Crystal & Space group & Case & Theory & IP [eV] \\
\hline
(100)-oriented Cu$_{3}$Rb$_{2}$O$_{4}$ surface & C2/m & from the bulk band edges & ML-DFT-HSE06 & 2.18 \\
(101)-oriented AlInBeSiS$_{6}$ surface & P1 & from the bulk band edges & ML-DFT-HSE06 & 7.26 \\
(013)-oriented CuLi$_{7}$Si$_{4}$O$_{12}$ surface & P1 & from the bulk band edges & ML-DFT-r2SCAN & 4.17 \\
(10$\bar{3}$)-oriented ZrFeSbO$_{6}$ surface & P2$_{1}$/m & from the bulk band edges & ML-r2SCAN+U & 7.56 \\